Crystal & Symmetry & Case & Method & Remark & Result \\
\hline
orthorhombic NaAlSeS & I2$_1$2$_1$2$_1$ & neutral S vacancy, S-rich conditions & ML-r2SCAN & - & E$_{form}$ 3.9 eV \\
AlSnF7 & Cmcm & - & ML-r2SCAN & - & predicted band gap 5.0 eV \\
cubic TiIrZn$_2$ & Fm-3m & - & ML-r2SCAN & - & predicted band gap 0.0 eV \\
Fm-3m CaO (100)/P2/c YNbO$_4$ (11-1) junction & - & - & ML-r2SCAN+rVV10 with HSE06 band edges & - & valence band offset E$_v$(film) − E$_v$(substrate) 1.1 eV \\
tetragonal MoZn$_9$Si$_2$ & P4/mmm & - & ML-r2SCAN & - & plasma frequency ω$_p$ 4.5 eV \\
I-42d CuPN$_2$ (110)/P6$_3$/mmc InSe (0001) junction & - & - & ML-r2SCAN+rVV10 with HSE06 band edges & - & valence band offset E$_v$(film) − E$_v$(substrate) -0.2 eV \\
a-Ca$_{0.9}$La$_{0.1}$O$_{1.05}$/GaAs heterojunction & - & - & ML-r2SCAN with hybrid band edges & a learned potential made the glass; this method failed a lab check & electron injection barrier 1.4 eV \\
tetragonal BaFe$_2$As$_2$ (Ba122) & I4/mmm & (103) slab & ML-r2SCAN & - & surface formation energy 0.7 J/m2 \\
a-ScO$_{1.29}$P$_{0.14}$/GaN heterojunction & - & - & ML-r2SCAN with hybrid band edges & a learned potential made the glass; this method failed a lab check & electron injection barrier 1.7 eV \\
BiTaO4 & Pnna & Pb on Bi's site & an ML model of the study of a defect (r2SCAN, against HSE06's band edges) & further charges may be stable & energy of formation of the defect with the Fermi energy at the gap centre, in the growth limit that favours it 0.2 eV \\
Ga$_{0.8125}$Al$_{0.1875}$Sb/In$_{0.4375}$Ga$_{0.5625}$As$_{0.0625}$Sb$_{0.9375}$, (001) orientation, at the in-plane lattice constant of In$_{0.3125}$Ga$_{0.6875}$Sb & - & - & ML-HSE06 + spin-orbit coupling & this method failed a lab check & conduction band offset E$_c$(second layer) − E$_c$(first layer) -0.3 eV \\
orthorhombic K$_3$Bi$_5$Cu$_2$S$_{10}$ & Pmn2$_1$ & - & ML-HSE06 & - & predicted band gap 1.4 eV \\
tetragonal K$_3$V$_2$O$_6$ & I4/mmm & - & ML-PBEsol+U & - & high-frequency dielectric constant 4.0 \\
SrAl2Se4 & C2/c & - & ML-r2SCAN & - & electron band mass 0.4 m_e \\
Fe (100)/Bi$_2$Se$_3$ monolayer & - & - & ML-r2SCAN+rVV10 with HSE06 band edges & this method failed a lab check & electron barrier height -0.5 eV \\
tetragonal Sn (tin) & I4/mmm & Y as a dilute alloying solute & ML-r2SCAN & - & heat of solution with respect to the pure elemental solute -1.2 eV \\